compound & symmetry & system & theory & remark & result \\
\hline
BaSi$_{6}$ON$_{8}$ & Imm2, No. 44 & $\mathrm{As_{Si}}$ center & ML-r2SCAN with HSE06 band edges & further charges may be stable & transition level ε(+/0) measured from the VBM 3.33 eV \\
Ca2LaY3O8 & Pnma & Ca migration by the vacancy mechanism, charge: 2, path: the easiest & ML-r2SCAN on a learned potential's paths & - & activation energy for migration 1.17 eV \\